These calculated values have been blurred a little, so none is exact

{"compound": "polar orthorhombic hafnia", "space_group": "Pca2_1", "system": "pair made of Ta incorporated on the Hf sublattice and Mg incorporated on the Hf sublattice", "method": "approximate HSE06 hybrid DFT", "pair binding energy (isolated defects minus complex) for (Mg_Hf–Ta_Hf)⁻ formed from Mg_Hf²⁻ + Ta_Hf⁺ [eV]": 0.99}
{"compound": "wurtzite gallium(III) nitride", "space_group": "P6_3mc", "system": "pair made of F incorporated on the N sublattice and C incorporated on the Ga sublattice", "method": "approximate HSE06 hybrid DFT", "pair binding energy (isolated defects minus complex) for neutral pair from neutral constituents [eV]": 0.99}